Surrogate-model predictions for possibly hypothetical materials:

[ML-DFT-r2SCAN] Ca2Hf4Fe3Ru3 (P4/mmm): rigidity modulus = 51 GPa